Estimates from a network trained on simulations for known or invented materials (not calculations).

Rh₂Si deposited on gallium nitride (10-10); ML-r²SCAN with HSE06 band edges (remark: this method failed a lab check); n-type Schottky barrier height: 1.16 eV
TiC on 4H-SiC(000-1); ML-r²SCAN with HSE06 band edges (remark: this method failed a lab check); n-type Schottky barrier height: 0.36 eV
yttrium arsenide deposited on boron phosphide (001); ML-r²SCAN with HSE06 band edges (remark: this method failed a lab check); n-type Schottky barrier height: 1.06 eV
ZrH on Si(110), with segregated Ag; ML-r²SCAN with HSE06 band edges (remark: this method failed a lab check); n-type Schottky barrier height: 0.38 eV
zirconium nitride deposited on AlGaAs₂ (110); ML-r²SCAN with HSE06 band edges (remark: this method failed a lab check); n-type Schottky barrier height: 0.89 eV
Ti₃Pt₅ deposited on zinc oxide (000-1); ML-r²SCAN with HSE06 band edges (remark: this method failed a lab check); n-type Schottky barrier height: 0.36 eV
rhodium germanide deposited on gallium arsenide (110); ML-r²SCAN with HSE06 band edges (remark: this method failed a lab check); n-type Schottky barrier height: 0.69 eV
Hf₂Au deposited on 3C-SiC (110); ML-r²SCAN with HSE06 band edges (remark: this method failed a lab check); n-type Schottky barrier height: 0.40 eV
europium deposited on zinc oxide (10-10); ML-r²SCAN with HSE06 band edges (remark: this method failed a lab check); n-type Schottky barrier height: -0.19 eV
chromium monosilicide deposited on SiGe (001); ML-r²SCAN with HSE06 band edges (remark: this method failed a lab check); n-type Schottky barrier height: 0.73 eV
HfMo2 on c-BN(110); ML-r²SCAN with HSE06 band edges (remark: this method failed a lab check); n-type Schottky barrier height: 3.21 eV
CaAl₂ deposited on silicon (110), with Er segregation; ML-r²SCAN with HSE06 band edges (remark: this method failed a lab check; 4f levels left out); n-type Schottky barrier height: 0.41 eV
HfNi₂Si₂ deposited on InGaP₂ (110); ML-r²SCAN with HSE06 band edges (remark: this method failed a lab check); n-type Schottky barrier height: 0.80 eV
Pt₂Ga₃ deposited on gallium nitride (000-1); ML-r²SCAN with HSE06 band edges (remark: this method failed a lab check); n-type Schottky barrier height: 1.23 eV
Nb₃Au₂ deposited on cadmium selenide (0001); ML-r²SCAN with HSE06 band edges (remark: this method failed a lab check); n-type Schottky barrier height: -0.37 eV
vanadium nitride deposited on N-terminated diamond (001); ML-r²SCAN with HSE06 band edges (remark: this method failed a lab check); n-type Schottky barrier height: 3.43 eV
Ti₃Ir deposited on AlGaN₂ (0001); ML-r²SCAN with HSE06 band edges (remark: this method failed a lab check); n-type Schottky barrier height: 0.79 eV
nitinol deposited on germanium (110); ML-r²SCAN with HSE06 band edges (remark: this method failed a lab check); n-type Schottky barrier height: 0.47 eV
Rh2Sn on BAs(001); ML-r²SCAN with HSE06 band edges (remark: this method failed a lab check); n-type Schottky barrier height: 1.48 eV
lithium deposited on gallium nitride (0001); ML-r²SCAN with HSE06 band edges (remark: this method failed a lab check); n-type Schottky barrier height: 0.40 eV
yttrium dicarbide deposited on O-terminated diamond (001); ML-r²SCAN with HSE06 band edges (remark: this method failed a lab check); n-type Schottky barrier height: 3.70 eV
Ti₂Cu₃ deposited on 6H-SiC (0001); ML-r²SCAN with HSE06 band edges (remark: this method failed a lab check); n-type Schottky barrier height: 0.95 eV
CoPt deposited on silicon (110); ML-r²SCAN with HSE06 band edges (remark: this method failed a lab check); n-type Schottky barrier height: 0.63 eV
Ir2Si on InGaAs2(110); ML-r²SCAN with HSE06 band edges (remark: this method failed a lab check); n-type Schottky barrier height: -0.13 eV